Ge(SO3)2 (P21/c), Tb on Ge's site; ML-r2SCAN with HSE06 band edges (remark: further charges may be stable; 4f levels left out); charge-state transition level (0/−) referenced to the VBM: 2.30 eV
ZnSnP2 (P-42c), Co on Sn's site; ML-r2SCAN with HSE06 band edges (remark: further charges may be stable); charge-state transition level (0/−) referenced to the VBM: 0.44 eV
ordered InAs0.75P0.25 (No. 25), Mg(In); ML-DD-RSH-CAM (remark: further charges may be stable); charge-state transition level (0/−) referenced to the VBM: 0.00 eV
CaMgSbF (No. 129), Sc(Mg); ML-r2SCAN with HSE06 band edges (remark: further charges may be stable); charge-state transition level (0/−) referenced to the VBM: 1.56 eV
K2Pd3S4 (Fddd), K vacancy; ML-r2SCAN+rVV10 with HSE06 band edges (remark: further charges may be stable); charge-state transition level (0/−) referenced to the VBM: 0.31 eV
indium vanadate (No. 63), As(In); ML-r2SCAN with HSE06 band edges (remark: further charges may be stable); charge-state transition level (0/−) referenced to the VBM: 4.21 eV
boron nitride (No. 216), H(i); ML-r2SCAN with HSE06 band edges (remark: further charges may be stable); charge-state transition level (0/−) referenced to the VBM: 4.13 eV
iron diselenide (No. 58), As(Se); ML-r2SCAN with HSE06 band edges (remark: further charges may be stable); charge-state transition level (0/−) referenced to the VBM: 0.58 eV
TaRuAs (No. 216), Sn(As); ML-r2SCAN with HSE06 band edges (remark: further charges may be stable); charge-state transition level (0/−) referenced to the VBM: 0.00 eV
Si8Sn7 (P21/m), interstitial Sn; ML-r2SCAN with HSE06 band edges (remark: further charges may be stable); charge-state transition level (0/−) referenced to the VBM: 0.58 eV
Ag2MnO3 (No. 14), V(Ag); ML-r2SCAN with HSE06 band edges (remark: further charges may be stable); charge-state transition level (0/−) referenced to the VBM: 0.24 eV
K2Li2HfS4 (No. 12), K(Hf); ML-HSE06 (remark: further charges may be stable); charge-state transition level (0/−) referenced to the VBM: 0.51 eV
Ag2GeS3 (No. 44), V(Ag); ML-HSE06 (remark: further charges may be stable); charge-state transition level (0/−) referenced to the VBM: 0.09 eV
FrLi3SiS4 (No. 88), V(Fr); ML-r2SCAN with HSE06 band edges (remark: further charges may be stable); charge-state transition level (0/−) referenced to the VBM: 0.84 eV
ZnSe (F-43m), N on Se's site; ML-HSE06 (remark: further charges may be stable); charge-state transition level (0/−) referenced to the VBM: 0.08 eV
CaAlTaO5 (No. 15), Mn(Ta); ML-r2SCAN with HSE06 band edges (remark: further charges may be stable); charge-state transition level (0/−) referenced to the VBM: 1.20 eV
Mn2Zr3S8 (C2/m), Sc on Zr's site; ML-HSE06 (remark: further charges may be stable); charge-state transition level (0/−) referenced to the VBM: 0.06 eV
Er3CuSnS7 (No. 173), Mg(Er); ML-HSE06 (remark: further charges may be stable; 4f levels left out); charge-state transition level (0/−) referenced to the VBM: 0.51 eV
ordered CdSe0.75S0.25 (No. 31), N(S); ML-HSE06 (remark: further charges may be stable); charge-state transition level (0/−) referenced to the VBM: 0.31 eV
magnesium telluromolybdate (No. 18), N(O); ML-r2SCAN+rVV10 with HSE06 band edges (remark: further charges may be stable); charge-state transition level (0/−) referenced to the VBM: 1.35 eV
Cd8Zn23CoTe32 (No. 111), V(Te); ML-DD-RSH-CAM (remark: further charges may be stable); charge-state transition level (0/−) referenced to the VBM: 1.91 eV
zinc gallium telluride (No. 82), F(Te); ML-HSE06 (remark: further charges may be stable); charge-state transition level (0/−) referenced to the VBM: 0.99 eV
Sr3Ga2O6 (I4/mmm), Ga on Sr's site; ML-DD-RSH-CAM (remark: further charges may be stable); charge-state transition level (0/−) referenced to the VBM: 4.35 eV
Ba2MgBi2 (No. 36), Sn(Bi); ML-HSE06 (remark: further charges may be stable); charge-state transition level (0/−) referenced to the VBM: 0.26 eV
MgSe2O5 (Pbcn), Mo on Mg's site; ML-r2SCAN with HSE06 band edges (remark: further charges may be stable); charge-state transition level (0/−) referenced to the VBM: 3.55 eV
C18Cl6F6Gd2O4 (P21/c), O vacancy; ML-DD-RSH-CAM (remark: further charges may be stable); charge-state transition level (0/−) referenced to the VBM: 4.22 eV
TaMn3Ge4O16 (No. 2), Ta(Ge); ML-HSE06 (remark: further charges may be stable); charge-state transition level (0/−) referenced to the VBM: 2.62 eV
ZnInAlO4 (No. 63), Li(Zn); ML-DD-RSH-CAM (remark: further charges may be stable); charge-state transition level (0/−) referenced to the VBM: 2.23 eV
aluminum vanadate (No. 2), Cr(V); ML-HSE06 (remark: further charges may be stable); charge-state transition level (0/−) referenced to the VBM: 3.22 eV
strontium molybdate (No. 14), N(O); ML-r2SCAN with HSE06 band edges (remark: further charges may be stable); charge-state transition level (0/−) referenced to the VBM: 2.56 eV
rubidium perchlorate (No. 88), Fe(O); ML-r2SCAN with HSE06 band edges (remark: further charges may be stable); charge-state transition level (0/−) referenced to the VBM: 5.66 eV
strontium trisulfide (No. 113), N(S); ML-HSE06 (remark: further charges may be stable); charge-state transition level (0/−) referenced to the VBM: 1.67 eV